A fitted model's guesses (not first-principles results).

Cd2Zn2Te3Se (C2), neutral Cd vacancy, Cd-rich / ML-r2SCAN / formation energy 2.8 eV